Neural-network predictions for materials that may not exist (not simulated directly):

Crystal	Symmetry	Theory	States at Fermi level [per eV per atom]
La3Sc2Se7	C2/m	ML-r2SCAN+rVV10	0.148
Sr10GaSnPd4	I4mm	ML-r2SCAN	0.530
La2Ni4Sn3Sb	C2/m, no. 12	ML-r2SCAN	0.62
LaTm6CuS9	Fm-3m	ML-r2SCAN	0.262
Pr2TiGa6	Fm-3m, no. 225	ML-PBEsol	0.371
Ca3Rh4Ag	R-3m, no. 166	ML-r2SCAN	0.65
PtAu3Ga2	P4/mmm	ML-r2SCAN	0.311
CoRh3O6	P-3m1, no. 164	ML-r2SCAN+U	0.316